Machine-learning estimates, not calculations

Ni(001) on HfSi(210) (FeB structure) by ML-estimated r2SCAN+rVV10 (remark: this method has passed no lab check, and failed one on pairs that react) => work of separation 4.18 J/m^2